formula; theory; interface energy [J/m²]
ScCu/silicon (001) interface; ML-r²SCAN; -0.60